Estimated by a model fitted to DFT

[ML-HSE06 hybrid DFT] wurtzite AlN (P63mc), Be on Al's site next to Nb on Al's site (remark: shallow levels aren't counted): transition level above valence band (+1/0) = 3.53 eV
[ML-HSE06 hybrid DFT] ZnTe (zinc telluride), P–Si complex (P_Zn–Si_Zn) (remark: shallow levels aren't counted): transition level above valence band (+1/-1) = 1.51 eV
[ML-predicted HSE06 hybrid DFT] tetragonal HfSiO₄ (I4₁/amd, tetragonal), B–Cl complex (B_Hf–Cl_O): binding energy (positive if they attract) (B_Hf(-1) + Cl_O(+1) → B_Hf–Cl_O(0)) = 2.17 eV
[surrogate HSE06 hybrid DFT] α-quartz SiO2 (P3221), As on Si's site next to interstitial vanadium (V, which isn't a vacancy): binding energy (positive if they attract) (As_Si(0) + vanadium_i(+1) → As_Si–vanadium_i(+1)) = 2.75 eV
[estimated HSE06 hybrid DFT] tetragonal SrTiO₃, vacancy-mediated F diffusion on the O sublattice, charge state +3: migration barrier = 0.61 eV
[ML-HSE06 hybrid DFT] baddeleyite (ZrO₂), P–Ta complex (P_O–Ta_Zr) (remark: shallow levels aren't counted): transition level below conduction band (+6/+4) = 3.19 eV
[ML-estimated HSE06 hybrid DFT] cubic BAs (F-43m, cubic), As–O complex (As_B–Oᵢ): binding energy (positive if they attract) (As_B(0) + O_i(0) → As_B–O_i(0)) = 0.34 eV
[ML-estimated HSE06 hybrid DFT] corundum (Al₂O₃), Si–Cu complex (Si_Al–Cuᵢ): binding energy (positive if they attract) (Si_Al(-1) + Cu_i(-1) → Si_Al–Cu_i(-2)) = 2.17 eV
[estimated HSE06 hybrid DFT] monoclinic HfO2 (P21/c), vacancy of O next to interstitial Be (remark: shallow levels aren't counted): transition level above valence band (0/-1) = 5.09 eV
[estimated r2SCAN meta-GGA] YOF (R-3m), La migration by the vacancy mechanism, rhombohedral, on Y's site, paired with a vacancy of Y, charge -3: migration barrier = 3.18 eV
[ML-HSE06 hybrid DFT] GaP (gallium phosphide), Hf–Ta complex (Hf_Ga–Ta_Ga) (remark: shallow levels aren't counted): transition level above valence band (+3/+2) = 0.44 eV
[ML-predicted r2SCAN meta-GGA] WC-type TaN, vacancy-mediated Mn diffusion on the N sublattice: migration barrier = 4.87 eV
[ML-estimated r2SCAN meta-GGA] zircon-type ZrSiO₄, S interstitial migration, charge state 0: migration barrier = 0.5 eV
[ML-estimated r2SCAN meta-GGA] rocksalt TiC, vacancy-mediated Ta diffusion on the C sublattice: migration barrier = 4.9 eV
[ML-estimated HSE06 hybrid DFT] Si, substitutional Ag dopant complexed with an interstitial vanadium atom (remark: shallow levels aren't counted): transition level below conduction band (0/-1) = 0.22 eV
[surrogate HSE06 hybrid DFT] zinc-blende ZnS (F-43m), C on S's site next to a vacancy of S: binding energy (positive if they attract) (Fermi level at the valence band's top) = -0.24 eV
[estimated HSE06 hybrid DFT] ZnO (zinc oxide), Mg–Y complex (Mg_Zn–Y_Zn): binding energy (positive if they attract) (Mg_Zn(0) + Y_Zn(+1) → Mg_Zn–Y_Zn(+1)) = 0.01 eV
[ML-HSE06 hybrid DFT] MgO (magnesium oxide), C–N complex (C_O–N_O): binding energy (positive if they attract) (C_O(-1) + N_O(-1) → C_O–N_O(-2)) = -0.24 eV
[ML-HSE06 hybrid DFT] monoclinic ordered Hf₀.₅Zr₀.₅O₂ (Pc, monoclinic), Ge–Cr complex (Ge_Zr–Crᵢ), ordered arrangement of the alloy atoms (remark: shallow levels aren't counted): transition level below conduction band (+3/+2) = 3.46 eV
[estimated HSE06 hybrid DFT] cubic Y2O3 (Ia-3), Ag on Y's site next to Be on Y's site (remark: shallow levels aren't counted): transition level above valence band (+1/0) = 1.05 eV
[ML-HSE06 hybrid DFT] 2H-WS₂ (P6₃/mmc, hexagonal), K–vacancy complex (K_W–V_S) (remark: shallow levels aren't counted): transition level above valence band (-1/-2) = 1.04 eV
[surrogate HSE06 hybrid DFT] hexagonal La₂O₃ (P-3m1, trigonal), C–Ti complex (C_La–Ti_La): binding energy (positive if they attract) (C_La(+3) + Ti_La(+1) → C_La–Ti_La(+4)) = 0.56 eV
[ML-estimated HSE06 hybrid DFT] h-BN (P6₃/mmc, hexagonal), Be–Li complex (Be_B–Li_B): binding energy (positive if they attract) (Be_B(-1) + Li_B(-1) → Be_B–Li_B(-2)) = -0.26 eV
[ML-HSE06 hybrid DFT] rutile SnO₂ (P4₂/mnm, tetragonal), Mo–Na complex (Mo_Sn–Naᵢ): binding energy (positive if they attract) (Mo_Sn(+2) + Na_i(+1) → Mo_Sn–Na_i(+3)) = -0.63 eV